Estimates from a network trained on simulations (not calculations)

At the ML-r²SCAN+rVV10 with HSE06 band edges level, P21/c SrNb2O6(010) on P63/mmc MoTe2(0001) shows an Ev(SrNb2O6) - Ev(MoTe2) of -2.55 eV.
According to ML-r²SCAN+rVV10, the (001) GeSe3S surface (#57) has a surface energy γ of 0.15 J/m2.